Estimated by a model fitted to DFT

compound, symmetry, system, method, remark, result
4H-SiC, -, (S_C–F_C) defect complex, ML-DFT-HSE06, shallow levels aren't counted, transition level above valence band (+2/+1) 2.04 eV
wurtzite GaN, P63mc, Be on Ga's site next to interstitial Co, estimated DFT-HSE06, shallow levels aren't counted, transition level above valence band (+1/0) 2.07 eV
cubic C, "Fd-3m, No. 227", (Cl_i–Be_C) defect complex, ML-DFT-HSE06, shallow levels aren't counted, transition level above valence band (+1/0) 1.27 eV
wurtzite AlN, -, (Mn_i–Li_Al) defect complex, estimated DFT-HSE06, shallow levels aren't counted, transition level above valence band (+2/+1) 1.09 eV
monoclinic HfO2, -, (Se_O–Fe_Hf) defect complex, surrogate DFT-HSE06, shallow levels aren't counted, transition level above valence band (+5/+4) 0.59 eV
sapphire (Al2O3), -, (Ta_Al–C_O) defect complex, ML-estimated DFT-HSE06, shallow levels aren't counted, transition level above valence band (+4/+2) 2.05 eV
α-quartz SiO2, P3221, interstitial Li next to interstitial Na, ML-predicted DFT-HSE06, shallow levels aren't counted, transition level above valence band (+2/0) 5.12 eV
β-Ga2O3, "C2/m, No. 12", (Li_Ga–In_Ga) defect complex, ML-DFT-HSE06, shallow levels aren't counted, transition level above valence band (-1/-2) 1.63 eV
diamond cubic Si, Fd-3m, N on Si's site next to interstitial Cr, ML-estimated DFT-HSE06, shallow levels aren't counted, transition level above valence band (+1/0) 0.23 eV
HfSiO4, I41/amd, As on O's site next to N on O's site, estimated DFT-HSE06, shallow levels aren't counted, transition level above valence band (0/-2) 3.86 eV
bixbyite In2O3, -, (O_i–C_O) defect complex, surrogate DFT-HSE06, shallow levels aren't counted, transition level above valence band (+5/+4) 0.57 eV
BN, F-43m, Ta on B's site next to interstitial K, ML-predicted DFT-HSE06, shallow levels aren't counted, transition level above valence band (0/-1) 5.42 eV
monoclinic ZrO2, P21/c, Se on O's site next to a vacancy of O, ML-predicted DFT-HSE06, shallow levels aren't counted, transition level above valence band (+1/0) 4.23 eV
tetragonal SrTiO3, "I4/mcm, No. 140", (Mo_Ti–La_Sr) defect complex, surrogate DFT-HSE06, shallow levels aren't counted, transition level above valence band (+3/+2) 2.64 eV